Learned estimates of DFT results for materials that may not exist:

ML-hybrid DFT (HSE06) gives a Be2CuFeO3S(100) slab in P4/nmm (from the bulk band edges) a valence band maximum below the vacuum level of 5.47 eV.
ML-hybrid DFT (HSE06) predicts that the (0001) surface of Ag2AuSc3O6 in P-3m1 (from the bulk band edges) has a valence band maximum below the vacuum level of 4.47 eV.
ML-DFT (r2SCAN) predicts that a LuNaO3(111) slab in P2_1/c (from the bulk band edges) has a valence band maximum below the vacuum level of 4.67 eV.
ML-hybrid DFT (HSE06) predicts that a CaNiCoF6(100) slab in P4_2nm (from the bulk band edges) has a valence band maximum below the vacuum level of 7.98 eV.
ML-DFT (r2SCAN) predicts that the (010) surface of dicalcium magnesium disilicate (Ca2MgSi2O7) in C2/c (from the bulk band edges) has a valence band maximum below the vacuum level of 5.72 eV.
ML-DFT (r2SCAN) gives a BeTa2SiO8(100) slab in I-4m2 (from the bulk band edges) a valence band maximum below the vacuum level of 8.10 eV.
ML-hybrid DFT (HSE06) predicts that an Ag3PdGaO4(010) slab in C2/m (from the bulk band edges) has a valence band maximum below the vacuum level of 5.73 eV.
ML-r²SCAN+rVV10 gives the (001) surface of yttrium(III) iodide (YI3) in Cmcm (from the bulk band edges) a valence band maximum below the vacuum level of 6.34 eV.
ML-r²SCAN+rVV10 gives a Li2PbCeSe4(101) slab in P2/m (from the bulk band edges) a valence band maximum below the vacuum level of 5.04 eV.
ML-hybrid DFT (HSE06) predicts that a chalcopyrite CuBTe2(110) slab (from the bulk band edges) has a valence band maximum below the vacuum level of 4.90 eV.
ML-DFT (r2SCAN) gives a NaIO2Ba2(010) slab in Cmcm (from the bulk band edges) a valence band maximum below the vacuum level of 5.11 eV.
ML-DFT (r2SCAN) gives the (331) surface of BaF2 in Fm-3m (from the bulk band edges) a valence band maximum below the vacuum level of 7.43 eV.
ML-DFT (r2SCAN) predicts that the (20-1) surface of Sr5Mg5As6H2 in P21 (from the bulk band edges) has a valence band maximum below the vacuum level of 3.81 eV.
ML-DFT (r2SCAN) predicts that a NdCuW2O8(001) slab in P-1 (from the bulk band edges) (remark: 4f levels left out) has a valence band maximum below the vacuum level of 6.09 eV.
ML-r²SCAN+rVV10 gives a CsTmSe2(10-11) slab in R-3m (from the bulk band edges) (remark: 4f levels left out) a valence band maximum below the vacuum level of 4.10 eV.
ML-hybrid DFT (HSE06) gives a Bi(BrO3)3(10-10) slab in P6_3 (from the bulk band edges) a valence band maximum below the vacuum level of 8.96 eV.
ML-hybrid DFT (HSE06) predicts that a K8OSe3(100) slab in I4/mmm (from the bulk band edges) has a valence band maximum below the vacuum level of 3.10 eV.
ML-hybrid DFT (HSE06) predicts that the (001) surface of lithium bisulfate (LiHSO4) in P2_1/c (from the bulk band edges) has a valence band maximum below the vacuum level of 9.11 eV.
ML-hybrid DFT (HSE06) gives a Rb2MgBr4(001) slab in Pnma (from the bulk band edges) a valence band maximum below the vacuum level of 6.97 eV.
ML-r²SCAN+U gives the (-221) surface of MnCdMoPO6 in P1 (from the bulk band edges) a valence band maximum below the vacuum level of 6.50 eV.
ML-DFT (r2SCAN) gives a La4Zr3O12(11-1) slab in P-1 (from the bulk band edges) a valence band maximum below the vacuum level of 5.91 eV.
ML-DFT (r2SCAN) predicts that a Sr4In6O13(010) slab in Iba2 (from the bulk band edges) has a valence band maximum below the vacuum level of 5.67 eV.
ML-DFT (r2SCAN) predicts that the (110) surface of cobalt monogermanide (CoGe) in P2_13 (from the bulk band edges) has a valence band maximum below the vacuum level of 5.04 eV.
ML-DFT (r2SCAN) gives a C2H7O8PSr(10-1) slab in P2_1/c (from the bulk band edges) a valence band maximum below the vacuum level of 7.00 eV.